Machine-learning estimates, not calculations

cubic InP (F-43m), interstitial Li paired with a P interstitial by estimated HSE06 (remark: shallow levels aren't counted) -> +1/0 level relative to the VBM 0.69 eV
α-Al2O3, extra N atom between lattice sites immediately neighbouring one Zr atom in place of a host Al atom by surrogate HSE06 (remark: shallow levels aren't counted) -> ε(0/-1) − E_V 6.71 eV
α-quartz SiO2, interstitial K as a nearest neighbour of Ca on the Si sublattice by ML-estimated HSE06 (remark: shallow levels aren't counted) -> ε(0/-1) above the valence band maximum 2.28 eV
monoclinic HfO2 (P21/c), Sr replacing a Hf atom beside Ag substituting for Hf by surrogate HSE06 (remark: shallow levels aren't counted) -> ε(-1/-2) above the valence band maximum 1.56 eV
rutile GeO2 (P42/mnm), complex of a Be atom occupying a Ge site and interstitial Fe by ML-estimated HSE06 (remark: shallow levels aren't counted) -> ε(+2/+1) referenced to the valence band edge 0.41 eV
zinc-blende SiC, N substituting for Si adjacent to the S_C substitutional defect by ML-predicted HSE06 (remark: shallow levels aren't counted) -> transition level above valence band (+3/+2) 0.29 eV
diamond, complex of the P_C substitutional defect and a single Cu interstitial at nearest-neighbour separation by estimated HSE06 (remark: shallow levels aren't counted) -> transition level for +1/0 relative to the VBM 2.77 eV
silicon, one Cl atom in an interstitial position and the C interstitial on neighbouring sites by ML-predicted HSE06 (remark: shallow levels aren't counted) -> energy of the 0/-1 transition above the valence band top 0.99 eV